Estimated by a model fitted to DFT

formula; symmetry; case; theory; remark; result
polar orthorhombic HfO2; -; interstitial Na directly beside one C atom in place of a host O atom; estimated HSE06; -; binding energy (positive if they attract) (C_O(-2) + Na_i(+1) → C_O–Na_i(-1)) 0.71 eV
zinc-blende InP; -; C on P's site next to Ga on P's site; estimated HSE06; -; neutral binding energy 1.19 eV
3C-SiC; -; Na_C with a neighbouring V_C carrying total charge +1; surrogate r2SCAN; -; diffusion barrier 5.45 eV
wurtzite AlN; -; one Mn atom in an interstitial position next to Hf occupying one Al site; surrogate HSE06; -; binding energy evaluated at mid-gap 0.13 eV
zinc-blende GaP; F-43m; complex of Mg in place of one Ga atom and a missing Ga atom; ML-HSE06; shallow levels aren't counted; 0/-1 level relative to the VBM 0.76 eV
h-BN; P63/mmc; Zn_B substitutional defect and Ga occupying one B site on neighbouring sites; estimated HSE06; shallow levels aren't counted; +1/0 thermodynamic level (from VBM) 0.53 eV
Al2O3; -; +3 state of the P interstitial, corundum; ML-HSE06; -; activation energy for migration 2.88 eV
zinc-blende GaAs; -; +2 state of Sr on interstitial sites; surrogate r2SCAN; -; migration barrier 1.45 eV